MgZrAs2 [R-3m] was studied in ML-DFT (r2SCAN), where its daylight through a 10 nm film equals 39.6 %.

Ti3Au3CuGe2 [P-62m] was studied in ML-DFT (r2SCAN), where its daylight through a 10 nm film equals 22.0 %.

Within ML-DFT (r2SCAN), Mg6Zr5Cu [Immm] is found to have a daylight through a 10 nm film of 21.2 %.

Within ML-DFT (r2SCAN), SrRhGa [P63/mmc] is found to have a daylight through a 10 nm film of 30.8 %.

VPd6Sb [Fm-3m] was studied in ML-DFT (r2SCAN), where its daylight through a 10 nm film equals 16.6 %.

Within ML-DFT (r2SCAN), Sr3Ca3Zn4 [Amm2] is found to have a daylight through a 10 nm film of 52.6 %.

Within ML-DFT (r2SCAN), Mn2ZnAuSc [P4/mmm] is found to have a daylight through a 10 nm film of 30.1 %.

Sc5YPt6 [Immm] was studied in ML-DFT (r2SCAN), where its daylight through a 10 nm film equals 53.1 %.